These calculated values have been blurred a little, so none is exact.

Approximate PBE0 | the F-vacancy pair (F_O–V_Al) in corundum (Al2O3) (remark: the host may rearrange around F_O–v_Al(+1)) | trap level Et − Ev (0/+) | about 1.72 eV
In the case of the C-C pair (C_O–C_O) in monoclinic HfO2 (P2_1/c, No. 14) (remark: a level of C_O–C_O may be missing), the trap level Et − Ev (+/2+) from approximate PBE0 is 4.12 eV.
For a system consisting of Mo Σ13(510) GB + S_Mo (open site), the approximate DFT-r2SCAN average segregation energy per defect is -1.10 eV.
[approximate DFT-r2SCAN] The bulk-to-interface segregation energy ΔE_seg (GaP bulk reference) for interstitial O at the GaP/Si(001) interface (0.84×10¹⁴ atoms/cm²) is -1.61 eV.
Here the metastable trap depth Ec − Et (+/2+) for the C-H pair (C_Ga–H_i) in hexagonal GaN is given by approximate DFT-HSE06 as 0.68 eV.
